Estimates from a network trained on simulations for real and hypothetical materials (not calculations)

When AgTaO3/Ba0.5Pb0.5TiO3 on SrTiO3(001) is calculated with an ML model of a dielectric-dependent hybrid + SOC (remark: this method failed a lab check), the E_c(Ba0.5Pb0.5TiO3) - E_c(AgTaO3) is -0.37 eV.
We ran an ML model of a dielectric-dependent hybrid + SOC on the interface of PbZr0.75Ti0.25O3 with KNbO3, pseudomorphic on LSAT(001) (remark: this method failed a lab check) and found that its E_c(KNbO3) - E_c(PbZr0.75Ti0.25O3) is -1.16 eV.